Crystal & Method & Electron barrier [eV] \\
\hline
Rh(111)–Al$_2$SiO$_5$(001) interface & ML-r2SCAN+rVV10 with HSE06 band edges & 4.0 \\
Mo(110) on ScN(001) (rock salt structure) & ML-r2SCAN+rVV10 with HSE06 band edges & -0.3 \\
Pd(111)–polar orthorhombic hafnia-structured HfO$_2$(100) interface & ML-r2SCAN+rVV10 with HSE06 band edges & 2.5 \\
Au(111)–LiNbO$_3$(11$\bar{2}$0) interface & ML-r2SCAN+rVV10 with HSE06 band edges & 1.3 \\
K(110) on ThO2(111) (fluorite structure) & ML-r2SCAN+rVV10 with HSE06 band edges & 1.1 \\
Au(001) on ThO2(110) (fluorite structure) & ML-r2SCAN+rVV10 with HSE06 band edges & 4.0 \\
Cd(0001)–α-cristobalite-structured SiO$_2$(101) interface & ML-r2SCAN+rVV10 with HSE06 band edges & 3.3 \\
Pt(001)–Si$_2$N$_2$O(110) interface & ML-r2SCAN+rVV10 with HSE06 band edges & 4.6 \\
Re(0001)–Zr-terminated CaZrO$_3$(010) interface & ML-r2SCAN+rVV10 with HSE06 band edges & 2.2 \\
Nb(110) on Na2O(110) (antifluorite structure) & ML-r2SCAN+rVV10 with HSE06 band edges & 0.0 \\
Be(0001) on La2O3(0001) (A-type sesquioxide structure) & ML-r2SCAN+rVV10 with HSE06 band edges & 2.3 \\
Pt(111) on SiO2(0001) (quartz structure) & ML-r2SCAN+rVV10 with HSE06 band edges & 3.5 \\